Compound & Space group & Case & Method & Remark & Result \\
\hline
Ti3Ru4Al & Pmmm & (130) surface & ML-DFT-r2SCAN & - & E$_{vac}$ − E$_{F}$ 4.17 eV \\
monoclinic SnRh$_{2}$K$_{2}$O$_{6}$ & C2/m & - & ML-DFT-r2SCAN & - & B$_{0}$ 95 GPa \\
tetragonal Pd$_{2}$Os$_{15}$Ti$_{10}$Sc$_{3}$ & P4/mmm & - & ML-DFT-r2SCAN & - & plasma energy ħω_p 4.09 eV \\
Lu$_{5}$Si$_{3}$/4H-SiC(000-1) interface & - & - & ML-r2SCAN with HSE06 band edges & this method failed a lab check & Schottky barrier to the conduction band 1.32 eV \\
orthorhombic CuRh$_{3}$La$_{4}$ & Pmm2 & (110) surface & ML-DFT (LDA) & - & surface energy γ 1.07 J m-2 \\
non-crystalline Y$_{0.45}$Al$_{0.31}$Zr$_{0.24}$O$_{1.62}$ & - & - & ML-r2SCAN+rVV10 & a learned potential made the glass & per-atom formation energy -3.63 eV atom⁻¹ \\
monoclinic Ni$_{3}$EuSm$_{4}$N & C2/m & - & ML-DFT-r2SCAN & 4f levels left out & estimated bandgap 0.00 eV \\
K3CaBe2P3O12 & P-1 & (01-1) surface, from the bulk band edges & ML-DFT-HSE06 & - & ionization energy 6.99 eV \\
amorphous Sb26Se64S10 & - & - & ML-r2SCAN+rVV10 & a learned potential made the glass & per-atom formation energy -0.07 eV atom⁻¹ \\
Sr2Pt2Sn & Fdd2 & (111) surface & ML-DFT-r2SCAN & - & E$_{ad}$ of H using r²SCAN -0.78 eV \\
a-Y$_{0.7}$Ga$_{0.3}$O$_{1.5}$/SiGe$_{3}$ insulator-semiconductor interface & - & - & ML-r2SCAN with hybrid band edges & a learned potential made the glass; this method failed a lab check & conduction band offset of Y$_{0.7}$Ga$_{0.3}$O$_{1.5}$ with respect to SiGe$_{3}$ 1.82 eV \\
1L MoSSe (S side down)/Ru(0001) interface & - & - & ML-r2SCAN+rVV10 & - & energy per unit area to separate the interface into unrelaxed slabs 1.68 J m-2 \\